At the ML-r2SCAN+rVV10 level, Ni$_5$Te$_5$Se$_{12}$S$_8$ (space group P6$_3$/mmc) shows a mean phonon frequency of 175 cm-1.
According to ML-r2SCAN+U, SrSbF$_6$ (space group C2/m) has a density of 3.74 g/cm³.
According to ML-r2SCAN shifted to the HSE06 gap, magnesium calcium hydride (MgCa$_2$H$_6$) (space group Immm) has a refractive index at long wavelengths of 1.99.
According to ML-r2SCAN+U, Ra$_2$LaCo$_2$TaO$_8$ (space group P2/m) has a density of 8.48 g/cm³.
At the ML-DFT (r2SCAN) level, intermetallic YHf$_4$MgCo$_4$ (space group I4/mmm) shows a density of 9.8 g/cm³.
At the ML-DFT (r2SCAN) level, RbBiCu2O4 (space group P4/nmm) shows a hole mass (along c) of 12.5 m_e.
According to ML-DFT (r2SCAN), S$_2$(CN$_2$)$_3$ (space group R-3c) has a total infrared intensity of 5826 km/mol.
According to ML-DFT (r2SCAN), intermetallic ThGa$_2$ (space group P6/mmm) has an interband ε2 (1.25 eV) of 32.7.
According to ML-DFT (r2SCAN), PNb$_{14}$Pd (space group Cmmm) has a reflectance (450 nm) of 55.3 %.
According to ML-r2SCAN+rVV10 and r2SCAN, Mg$_5$TeSe$_4$ (space group I-4) has an electron polaron binding of 27 meV.
At the ML-r2SCAN shifted to the HSE06 gap level, manganese lead neptunium oxide (MnPb$_2$NpO$_6$) (space group P2$_1$/c) shows an onset of direct absorption at 10 per μm of 2.91 eV.
According to ML-DFT (r2SCAN), intermetallic Y$_2$Pt$_3$AgSn$_4$ (space group P-4m2) has a cohesive energy with spin-orbit coupling of 4.58 eV/atom.